To the reader: each result here is what a machine-learned model estimates the named functional would give, not a calculation or measurement. Some random noise has been added.

At the ML-predicted HSE06 level, the overall binding energy for a complex of one vacancy and one As and three S on adjoining lattice sites in Ge (remark: all defects neutral) is about 8.2 eV.
Question: For the O interstitial directly beside Cl substituting for Si in silicon, what is the pairing energy (isolated neutral defects minus neutral pair, positive if bound) in ML-predicted HSE06? Answer: about 2.0 eV.
[ML-predicted r2SCAN] The segregation energy (minimum dopant energy over interface sites minus its energy within the semiconductor) for P at a site normally held by Si sitting between the ScGe film and the Si(001) surface (remark: an idealized interface) is -0.9 eV.
Note on Er5Si3 (Mn5Si3 type) on Si(001) with interstitial Hf at the interface (remark: an idealized interface): minimum segregation energy (interface minus semiconductor interior, at the most favourable site) with ML-predicted r2SCAN is -2.7 eV.
Turning to Hf(0001) on ZrO2(210) (polar orthorhombic hafnia structure) with N at a coverage of 1.25 ML where the two meet (remark: this method failed a lab check: a work of adhesion's change between two substrates), the ML-predicted r2SCAN+rVV10 relaxed work of separation amounts to 1.97 J/m².
Evaluating the interfacial dopant segregation energy for an interstitial C atom where Er (hcp) meets SiGe(001) (remark: an idealized interface) with ML-predicted r2SCAN gives -3.7 eV.
Applied to the Pb(001)/Mo2C(111) (ζ-Fe2N structure) interface after the addition of Cl impurities at 1.3e15 cm⁻² (remark: not checked against measurements), ML-predicted r2SCAN gives the work of separation (relaxed separated slabs minus the joined interface, per unit area, with the impurity on its preferred side) as 1.2 J/m2.
The relaxed work of separation (cost per unit area of detaching the film, with the impurity on the more favourable face) for MgB2(10-11) (aluminium diboride structure) coated with Al(001), with O at 0.88 monolayer coverage at the boundary (remark: this method has passed no lab check, and failed one on pairs that react), according to ML-predicted r2SCAN+rVV10, is 1.44 J/m2.
In this work, the defect-defect binding energy for substitutional As on the Ge site and one S atom in place of a host O atom in adjacent positions in the GeO2 (P42/mnm) lattice (remark: all defects neutral) at the ML-predicted HSE06 level is -0.6 eV.
Result for Ag(001) on rutile-type IrO2(101) with P at 2/3 monolayer coverage trapped beneath the film (remark: this method has passed no lab check, and failed one on pairs that react), ML-predicted r2SCAN+rVV10 level, relaxed work of separation (cost per unit area of detaching the film, with the impurity on the more favourable face): about 1.61 J/m².
Entry for the NiAl(110)/YB2(10-11) (aluminium diboride structure) interface with S at a coverage of 0.50 ML (remark: not checked against measurements): ML-predicted r2SCAN work of separation (relaxed, with the impurity staying on whichever surface gives the lower energy) = about 1.1 J/m2.
